monoclinic ScMoO₃ (space group P2₁/m), neutral V_{Mo} defect, Mo-rich | ML-r2SCAN+U | energy of formation: 2.28 eV
a-Si₀.₄₈Zr₀.₃Al₀.₂₂O₁.₈₉ | ML-r2SCAN with HSE06's shift (remark: a learned potential made the glass; this method failed a lab check) | estimated optical band gap E_g from the Tauc plot: 5.69 eV
triclinic ScInSi₂Ag₂Se₃S₄ (space group P1̄) | ML-r2SCAN+rVV10 | CBM effective mass: 1.36 m_e
a-Si₀.₁₁Sb₀.₄₈S₀.₄₁ | ML-HSE06 (remark: a learned potential made the glass) | estimated band gap E_g excluding band-tail states: 1.76 eV